ML estimates for known or invented materials (not calculations).

1. amorphous Ge25Sb16S59: ML-r2SCAN+rVV10 (remark: a learned potential made the glass) formation energy per atom -0.2 eV atom⁻¹
2. a-Al0.84Hf0.16O0.63N0.63: ML-r2SCAN+rVV10 (remark: a learned potential made the glass) formation energy per atom -2.3 eV atom⁻¹
3. amorphous Ca36Hf54Ti10: ML-r2SCAN meta-GGA (remark: a learned potential made the glass) formation energy per atom 0.3 eV atom⁻¹
4. amorphous Zr65Zn22Te8Pd5 oxide: ML-r2SCAN+rVV10 (remark: a learned potential made the glass) formation energy per atom -3.0 eV atom⁻¹
5. a-Zn31Sb14B5Te50 (at.%): ML-r2SCAN+rVV10 (remark: a learned potential made the glass) formation energy per atom -0.2 eV atom⁻¹
6. a-Y2O3–ZrO2–BaO (32.5 mol% Y2O3, 47.7 mol% ZrO2, 19.9 mol% BaO): ML-r2SCAN+rVV10 (remark: a learned potential made the glass) formation energy per atom -3.7 eV atom⁻¹
7. a-W0.54Sc0.46O1.54N0.51: ML-r2SCAN+rVV10 (remark: a learned potential made the glass) formation energy per atom -2.5 eV atom⁻¹
8. a-SiO2–TiO2–Ga2O3 (56.8 mol% SiO2, 37.9 mol% TiO2, 5.3 mol% Ga2O3): ML-r2SCAN+rVV10 (remark: a learned potential made the glass) formation energy per atom -3.0 eV atom⁻¹
9. a-Mg48La41H11 (at.%, mass density 2.310 g cm⁻³): ML-r2SCAN+rVV10 (remark: a learned potential made the glass) formation energy per atom 0.0 eV atom⁻¹
10. a-SnO2–SiO2–WO3–ZnO (62 mol% SnO2, 25 mol% SiO2, 7 mol% WO3, 6 mol% ZnO): ML-r2SCAN+rVV10 (remark: a learned potential made the glass) formation energy per atom -2.0 eV atom⁻¹
11. a-In2O3–SnO2–SiO2–Ga2O3 (31.3 mol% In2O3, 35.4 mol% SnO2, 28.6 mol% SiO2, 4.8 mol% Ga2O3): ML-r2SCAN+rVV10 (remark: a learned potential made the glass) formation energy per atom -2.0 eV atom⁻¹
12. a-ZnO–Bi2O3–WO3 (66.7 mol% ZnO, 23.5 mol% Bi2O3, 9.9 mol% WO3): ML-r2SCAN+rVV10 (remark: a learned potential made the glass) formation energy per atom -1.5 eV atom⁻¹
13. a-Ge44Te25Se12S19 (at.%): ML-r2SCAN+rVV10 (remark: a learned potential made the glass) formation energy per atom -0.1 eV atom⁻¹
14. Fe39Cr39Si6B16 amorphous alloy (at.%): ML-r2SCAN meta-GGA (remark: a learned potential made the glass) formation energy per atom 0.2 eV atom⁻¹
15. Fe74Ge12B14 amorphous alloy (at.%): ML-r2SCAN meta-GGA (remark: a learned potential made the glass) formation energy per atom 0.0 eV atom⁻¹
16. amorphous Ge28Sn10Se62: ML-r2SCAN+rVV10 (remark: a learned potential made the glass) formation energy per atom -0.2 eV atom⁻¹
17. a-Al2O3–La2O3–HfO2 (55 mol% Al2O3, 25.2 mol% La2O3, 19.8 mol% HfO2): ML-r2SCAN+rVV10 (remark: a learned potential made the glass) formation energy per atom -3.5 eV atom⁻¹
18. a-CaO–La2O3–SiO2 (57.7 mol% CaO, 22.7 mol% La2O3, 19.6 mol% SiO2): ML-r2SCAN+rVV10 (remark: a learned potential made the glass) formation energy per atom -3.4 eV atom⁻¹
19. amorphous Fe oxynitride with 29% N: ML-r2SCAN+rVV10 (remark: a learned potential made the glass) formation energy per atom -1.3 eV atom⁻¹
20. a-Ge0.74W0.26O0.9N0.9: ML-r2SCAN+rVV10 (remark: a learned potential made the glass) formation energy per atom -1.1 eV atom⁻¹
21. a-HfO2–ZrO2–La2O3 (50 mol% HfO2, 36.4 mol% ZrO2, 13.6 mol% La2O3): ML-r2SCAN+rVV10 (remark: a learned potential made the glass) formation energy per atom -3.7 eV atom⁻¹
22. a-SiO2–Y2O3–La2O3 (82.4 mol% SiO2, 14.1 mol% Y2O3, 3.5 mol% La2O3): ML-r2SCAN+rVV10 (remark: a learned potential made the glass) formation energy per atom -3.2 eV atom⁻¹
23. a-Ge18Sb37Se20S25 (at.%): ML-r2SCAN+rVV10 (remark: a learned potential made the glass) formation energy per atom -0.1 eV atom⁻¹
24. a-Al2O3–SiO2–TiO2 (51.5 mol% Al2O3, 28.8 mol% SiO2, 19.7 mol% TiO2): ML-r2SCAN+rVV10 (remark: a learned potential made the glass) formation energy per atom -3.2 eV atom⁻¹
25. a-C49H5N23Si23 (mass density 2.088 g cm⁻³): ML-r2SCAN+rVV10 (remark: a learned potential made the glass) formation energy per atom 0.0 eV atom⁻¹
26. amorphous Fe49Al21Ni18Ta12: ML-r2SCAN meta-GGA (remark: a learned potential made the glass) formation energy per atom -0.1 eV atom⁻¹
27. amorphous P98W2 oxide: ML-r2SCAN+rVV10 (remark: a learned potential made the glass) formation energy per atom -2.2 eV atom⁻¹
28. a-B2O3–P2O5 (89 mol% B2O3, 11 mol% P2O5): ML-r2SCAN+rVV10 (remark: a learned potential made the glass) formation energy per atom -2.5 eV atom⁻¹
29. a-ZrO2–GeO2–In2O3 (76.9 mol% ZrO2, 20.5 mol% GeO2, 2.6 mol% In2O3): ML-r2SCAN+rVV10 (remark: a learned potential made the glass) formation energy per atom -3.2 eV atom⁻¹
30. amorphous Ta43Cr35Zr22 oxide: ML-r2SCAN+rVV10 (remark: a learned potential made the glass) formation energy per atom -2.9 eV atom⁻¹
31. a-Si0.75Ba0.15Al0.1O0.81N0.66: ML-r2SCAN+rVV10 (remark: a learned potential made the glass) formation energy per atom -2.2 eV atom⁻¹
32. amorphous In64Ga25Ta11 oxide: ML-r2SCAN+rVV10 (remark: a learned potential made the glass) formation energy per atom -2.0 eV atom⁻¹